Surrogate-model predictions

- Fm-3m NiSi2(111) on P-3m1 Ag2BaS2(0001): surrogate r2SCAN+rVV10 (remark: this method failed a lab check: work of separation) work per unit area to separate the interface into two free surfaces 1.1 J/m^2
- P4/nmm HfSiS(001)/P4/nmm BaHI(001) interface: surrogate r2SCAN+rVV10 (remark: this method failed a lab check: work of separation) work per unit area to separate the interface into two free surfaces 0.2 J/m^2
- I41md NbAs(001) on Pnnm Pd2B(010): surrogate r2SCAN+rVV10 work per unit area to separate the interface into two free surfaces 3.4 J/m^2
- P4/mmm TaRu(101) on P-3m1 Ti2O(0001): surrogate r2SCAN+rVV10 work per unit area to separate the interface into two free surfaces 4.8 J/m^2